Machine-learning estimates, not calculations

When cubic HfO₂(111) covered by LuVO₄(100) is calculated with ML-r2SCAN+rVV10, the work of separation is 1.3 J/m². We ran ML-r2SCAN+rVV10 on Fm-3m Pt(110) on Cmcm La3TaO7(110) (remark: this method failed a lab check: work of separation) and found that its work of separation is 1.61 J/m². We ran ML-r2SCAN+rVV10 on trigonal SiO₂(011̄1) covered by trigonal GeO₂(011̄1) and found that its work of separation is 2.51 J/m². We ran ML-r2SCAN+rVV10 on InAs(111)A covered by Ta₄AlC₃(0001) (remark: this method failed a lab check: work of separation) and found that its work of separation is 3.03 J/m². We ran ML-r2SCAN+rVV10 on InGaAs₂(001) [zincblende (100)] covered by NbPd₃(001) (remark: this method failed a lab check: work of separation) and found that its work of separation is 2.6 J/m². We ran ML-r2SCAN+rVV10 on Pd₂Si(0001) covered by Ru(0001) and found that its work of separation is 3.93 J/m². We ran ML-r2SCAN+rVV10 on R-3c Ti2O3(0001) on Fm-3m Pt(111) and found that its work of separation is 3.49 J/m². When tetragonal BaTiO₃(100) covered by TaRuSb(100) is calculated with ML-r2SCAN+rVV10, the work of separation is 1.73 J/m². We ran ML-r2SCAN+rVV10 on LaTaO₄(001) covered by LaMg(110) (remark: this method failed a lab check: work of separation) and found that its work of separation is 1.58 J/m². When R-3m Bi2Te2Se(0001) on Pnma SrV2O6(100) is calculated with ML-r2SCAN+rVV10, the work of separation is 0.23 J/m². When CuSe₂(010) covered by V₂C(110) is calculated with ML-r2SCAN+rVV10, the work of separation is 4.7 J/m². When In(110) covered by TiGe₂(111) is calculated with ML-r2SCAN+rVV10, the work of separation is 1.23 J/m². When SrCO₃(101) covered by Ru₅Si₃(010) is calculated with ML-r2SCAN+rVV10 (remark: this method failed a lab check: work of separation), the work of separation is 0.72 J/m². We ran ML-r2SCAN+rVV10 on PbTe(111) covered by MoGe₂(001) (remark: this method failed a lab check: work of separation) and found that its work of separation is 1.08 J/m². When Pmmn TaNi3(001) on R-3m CdCl2(0001) is calculated with ML-r2SCAN+rVV10 (remark: this method failed a lab check: work of separation), the work of separation is 0.45 J/m². When P4/nmm AgLaOS(102) on Fm-3m GeTe(100) is calculated with ML-r2SCAN+rVV10, the work of separation is 0.97 J/m². We ran ML-r2SCAN+rVV10 on hexagonal C(0001) covered by Mo₃Si(110) and found that its work of separation is 1.02 J/m². We ran ML-r2SCAN+rVV10 on Mo₅Si₃(101) covered by NbPd₃(112) and found that its work of separation is 4.19 J/m². When the YSi(010) (CrB structure)/Li(110) interface is calculated with ML-r2SCAN+rVV10 (remark: this method has passed no lab check, and failed one on pairs that react), the work of separation is 1.24 J/m². When YNiBi(110) covered by NbTe₂(201̄) is calculated with ML-r2SCAN+rVV10 (remark: this method failed a lab check: work of separation), the work of separation is 0.95 J/m². When RbSmS₂(0001) covered by W₂B(101) is calculated with ML-r2SCAN+rVV10 (remark: this method failed a lab check: work of separation), the work of separation is 0.34 J/m². When P6/mmm YGa2(10-11) on P6/mmm NdGa2(0001) is calculated with ML-r2SCAN+rVV10, the work of separation is 2.18 J/m². We ran ML-r2SCAN+rVV10 on Cmce Ga(111) on P6/mmm LaGa2(0001) and found that its work of separation is 2.62 J/m². We ran ML-r2SCAN+rVV10 on Mo₅Si₃(101) covered by MnAs(101̄0) and found that its work of separation is 2.5 J/m².